Note: every value here is a machine-learned estimate of the named method's result; none was calculated or measured. Some random noise has been added.

The surrogate HSE06 hybrid DFT prediction for the binding energy (positive if they attract) (between neutral defects) of Mn on Sc's site next to Na on Sc's site in cubic Sc2O3 (Ia-3) is 1.4 eV.
In the case of magnesium oxide (110) (rock salt structure) covered first with a sheet density of 8.0e14 chlorine atoms per cm² and then with titanium nitride (001) (remark: this method failed a lab check: a work of adhesion's change between two substrates), the film-substrate work of separation (including relaxation, with the impurity remaining on the surface where it is more stable) from surrogate r2SCAN+rVV10 is about 0.9 J/m2.
Applied to a nickel-on-silicon substitution neighboring a phosphorus-on-germanium substitution in zinc-blende Si0.5Ge0.5 (long-range-ordered alloy), surrogate HSE06 hybrid DFT gives the binding energy (positive if they attract) (between neutral defects) as about 1.97 eV.
Using surrogate r2SCAN meta-GGA, we find that the best-site segregation energy (interface minus semiconductor interior) for the lutetium/silicon (111) interface with the manganese interstitial (remark: an idealized interface) is about -2.30 eV.
For a dopant-vacancy complex of composition SiV in diamond-cubic Ge (Fd-3m) with one iron atom in an interstitial position attached, the surrogate HSE06 hybrid DFT interstitial trapping energy (energy before capture minus energy after, neutral charge states throughout) is 4.4 eV.
If you need the best-site segregation energy (interface minus semiconductor interior) for an interstitial platinum atom at the boundary between silicon (110) and a film of Zr5Ge3 (Mn5Si3 type) (remark: an idealized interface), surrogate r2SCAN meta-GGA gives -2.7 eV.
For Si_O-Si_Ti in tetragonal SrTiO3 (I4/mcm, No. 140), surrogate HSE06 hybrid DFT gives the E_b for neutral pair from neutral constituents (positive means attraction) as about 1.8 eV.
Surrogate HSE06 hybrid DFT binding energy (positive if they attract) (between neutral defects) for Ba on Si's site next to interstitial Fe in zinc-blende SiGe (F-43m, an ordered alloy): 2.2 eV.
